Estimates from a network trained on simulations for real and hypothetical materials:

1. amorphous Sn45Sr27Ga23Nb5 oxide: ML-r2SCAN+rVV10 (remark: a learned potential made the glass) modulus of elasticity in tension 93 GPa
2. non-crystalline SnZnOx (Sn:Zn = 89:11): ML-r2SCAN+rVV10 (remark: a learned potential made the glass) modulus of elasticity in tension 126 GPa
3. amorphous Co48P43Ga9: ML-r²SCAN (remark: a learned potential made the glass; the modulus is about 15% above a fully relaxed glass's) modulus of elasticity in tension 152 GPa
4. non-crystalline Zr₀.₅₆C₀.₄₄ (mass density 1.716 g cm⁻³): ML-r2SCAN+rVV10 (remark: a learned potential made the glass) modulus of elasticity in tension 113 GPa
5. amorphous Si40Ca38Ta12La10 oxide: ML-r2SCAN+rVV10 (remark: a learned potential made the glass) modulus of elasticity in tension 75 GPa
6. non-crystalline Al₀.₄₂La₀.₄₁Sr₀.₁₇O₁.₄₂: ML-r2SCAN+rVV10 (remark: a learned potential made the glass) modulus of elasticity in tension 83 GPa
7. a-Co₀.₆₈B₀.₂₄W₀.₀₈: ML-r²SCAN (remark: a learned potential made the glass; the modulus is about 15% above a fully relaxed glass's) modulus of elasticity in tension 201 GPa
8. non-crystalline zirconium barium aluminum germanium oxynitride (Ba/(Zr+Ba+Al+Ge) = 0.25, Al/(Zr+Ba+Al+Ge) = 0.22, Ge/(Zr+Ba+Al+Ge) = 0.21, N/(N+O) = 0.39): ML-r2SCAN+rVV10 (remark: a learned potential made the glass) modulus of elasticity in tension 88 GPa
9. 61.1SiO2-29.9P2O5-9B2O3 glass (mol%): ML-r2SCAN+rVV10 (remark: a learned potential made the glass) modulus of elasticity in tension 54 GPa
10. non-crystalline Se₀.₆₄As₀.₃₆: ML-r2SCAN+rVV10 (remark: a learned potential made the glass) modulus of elasticity in tension 14.3 GPa
11. non-crystalline Mg₀.₃₄Si₀.₃₃C₀.₂₈O₀.₀₅ (mass density 2.773 g cm⁻³): ML-r2SCAN+rVV10 (remark: a learned potential made the glass) modulus of elasticity in tension 175 GPa
12. non-crystalline silicon yttrium oxynitride (Y/(Si+Y) = 0.12, N/(N+O) = 0.1): ML-r2SCAN+rVV10 (remark: a learned potential made the glass) modulus of elasticity in tension 83 GPa
13. amorphous N71In29 oxide: ML-r2SCAN+rVV10 (remark: a learned potential made the glass) modulus of elasticity in tension 46.3 GPa
14. non-crystalline Ga₀.₅Hf₀.₃₄Sn₀.₁₆O₁.₇₅: ML-r2SCAN+rVV10 (remark: a learned potential made the glass) modulus of elasticity in tension 130 GPa
15. non-crystalline Nb₀.₈Si₀.₂O₂.₄: ML-r2SCAN+rVV10 (remark: a learned potential made the glass) modulus of elasticity in tension 61 GPa
16. non-crystalline W₀.₅Pd₀.₃₁N₀.₁₄In₀.₀₅: ML-r²SCAN (remark: a learned potential made the glass; the modulus is about 15% above a fully relaxed glass's) modulus of elasticity in tension 150 GPa
17. non-crystalline aluminum silicon oxynitride (Si/(Al+Si) = 0.16, N/(N+O) = 0.63): ML-r2SCAN+rVV10 (remark: a learned potential made the glass) modulus of elasticity in tension 212 GPa
18. a-Ta₀.₇₇Mo₀.₁₇Ni₀.₀₆: ML-r²SCAN (remark: a learned potential made the glass; the modulus is about 15% above a fully relaxed glass's) modulus of elasticity in tension 144 GPa
19. amorphous Hf53Si17Sr18H12 oxide: ML-r2SCAN+rVV10 (remark: a learned potential made the glass) modulus of elasticity in tension 98 GPa
20. non-crystalline Co₀.₄₈B₀.₄La₀.₁₂: ML-r²SCAN (remark: a learned potential made the glass; the modulus is about 15% above a fully relaxed glass's) modulus of elasticity in tension 140 GPa
21. amorphous Sb31Ag3Se51Te15: ML-r2SCAN+rVV10 (remark: a learned potential made the glass) modulus of elasticity in tension 20.7 GPa
22. amorphous Sn70Ge27As3 oxide: ML-r2SCAN+rVV10 (remark: a learned potential made the glass) modulus of elasticity in tension 106 GPa
23. non-crystalline In₀.₄₂Sn₀.₃₇Si₀.₂₁O₁.₇₉: ML-r2SCAN+rVV10 (remark: a learned potential made the glass) modulus of elasticity in tension 104 GPa
24. non-crystalline Si₀.₆Al₀.₂₃Ge₀.₁₇O₁.₈₉: ML-r2SCAN+rVV10 (remark: a learned potential made the glass) modulus of elasticity in tension 68 GPa
25. amorphous Sn61W22In17 oxide: ML-r2SCAN+rVV10 (remark: a learned potential made the glass) modulus of elasticity in tension 101 GPa
26. non-crystalline aluminum boron oxynitride (B/(Al+B) = 0.14, N/(N+O) = 0.92): ML-r2SCAN+rVV10 (remark: a learned potential made the glass) modulus of elasticity in tension 232 GPa
27. amorphous Si79Ni18Nb3 oxynitride with 46% N: ML-r2SCAN+rVV10 (remark: a learned potential made the glass) modulus of elasticity in tension 142 GPa
28. non-crystalline Ga₀.₄₆Se₀.₃₁Te₀.₂₃: ML-r2SCAN+rVV10 (remark: a learned potential made the glass) modulus of elasticity in tension 39.0 GPa
29. amorphous Mo54B37Nb9: ML-r²SCAN (remark: a learned potential made the glass; the modulus is about 15% above a fully relaxed glass's) modulus of elasticity in tension 254 GPa
30. non-crystalline aluminum silicon barium oxynitride (Si/(Al+Si+Ba) = 0.21, Ba/(Al+Si+Ba) = 0.11, N/(N+O) = 0.14): ML-r2SCAN+rVV10 (remark: a learned potential made the glass) modulus of elasticity in tension 117 GPa
31. a-Al₀.₆₂Ge₀.₂₅B₀.₁₃: ML-r²SCAN (remark: a learned potential made the glass; the modulus is about 15% above a fully relaxed glass's) modulus of elasticity in tension 89 GPa
32. non-crystalline In₀.₃₈Se₀.₃₄Ge₀.₂₈: ML-r2SCAN+rVV10 (remark: a learned potential made the glass) modulus of elasticity in tension 43.3 GPa